Values estimated by a neural network for materials that may not exist (not simulated directly).

Crystal, Functional, Remark, Formation energy E_f [eV/atom]
Ba3Sb7Te41S49 glass, ML-r2SCAN+rVV10, a learned potential made the glass, 0.0
Hf0.51Mg0.49O1.025N0.324 glass, ML-r2SCAN+rVV10, a learned potential made the glass, -2.9
amorphous Al83La17 oxynitride with 32% N, ML-r2SCAN+rVV10, a learned potential made the glass, -2.7
amorphous B61Si39 oxynitride with 6% N, ML-r2SCAN+rVV10, a learned potential made the glass, -2.6
68.2Al2O3·18.7Na2O·13.1SiO2 glass, ML-r2SCAN+rVV10, a learned potential made the glass, -3.1
Al23Se77 glass, ML-r2SCAN+rVV10, a learned potential made the glass, -0.4
amorphous Hf69Zr19Ge12 oxide, ML-r2SCAN+rVV10, a learned potential made the glass, -3.5
64GeO2·36CaO glass, ML-r2SCAN+rVV10, a learned potential made the glass, -2.2
Si0.61Zr0.31Ca0.08O0.881N0.692 glass, ML-r2SCAN+rVV10, a learned potential made the glass, -2.3
75SrO·25P2O5 glass, ML-r2SCAN+rVV10, a learned potential made the glass, -3.0
Zr51Si15Te9Se25 glass, ML-r2SCAN+rVV10, a learned potential made the glass, -1.0
amorphous Ta72N28 at 2.151 g/cm³, ML-r2SCAN+rVV10, a learned potential made the glass, -0.5
Zr39In33Se28 glass, ML-r2SCAN+rVV10, a learned potential made the glass, -0.6
60.3HfO2·33.9TiO2·5.8B2O3 glass, ML-r2SCAN+rVV10, a learned potential made the glass, -3.5
amorphous Ge23As10Si7Te60, ML-r2SCAN+rVV10, a learned potential made the glass, 0.1
amorphous Si34Hf33Sr18Al15 oxide, ML-r2SCAN+rVV10, a learned potential made the glass, -3.3
"Si66N34 glass (at.%, mass density 2.395 g cm⁻³)", ML-r2SCAN+rVV10, a learned potential made the glass, -0.4
(HfO2)0.8(ZrO2)0.2 glass, ML-r2SCAN+rVV10, a learned potential made the glass, -3.7
42.1BaO·40.9TiO2·17Ta2O5 glass, ML-r2SCAN+rVV10, a learned potential made the glass, -3.3
Co43Y17Si40 glass, ML-r²SCAN, a learned potential made the glass, -0.4
Al0.61La0.39O1.054N0.297 glass, ML-r2SCAN+rVV10, a learned potential made the glass, -3.0
glassy Ag69Ge31, ML-r2SCAN+rVV10, a learned potential made the glass, 0.2
W12Sb34Te18Se36 glass, ML-r2SCAN+rVV10, a learned potential made the glass, -0.2
74.2ZrO2·20.8Ta2O5·5Sc2O3 glass, ML-r2SCAN+rVV10, a learned potential made the glass, -3.5
Cu34Te31Se35 glass, ML-r2SCAN+rVV10, a learned potential made the glass, 0.0
41.5Ga2O3·28Ta2O5·30.5TiO2 glass, ML-r2SCAN+rVV10, a learned potential made the glass, -2.6
Si0.68Pb0.17La0.15O0.224N1.021 glass, ML-r2SCAN+rVV10, a learned potential made the glass, -1.4
Ge41P14Te45 glass, ML-r2SCAN+rVV10, a learned potential made the glass, 0.1
amorphous Si58Al31N11 oxynitride with 41% N, ML-r2SCAN+rVV10, a learned potential made the glass, -2.1
amorphous Al69Si31 oxynitride with 16% N, ML-r2SCAN+rVV10, a learned potential made the glass, -2.8
Ta23La17C60 glass (mass density 2.189 g cm⁻³), ML-r2SCAN+rVV10, a learned potential made the glass, -0.1
glassy Au48Ni40P12, ML-r²SCAN, a learned potential made the glass, -0.1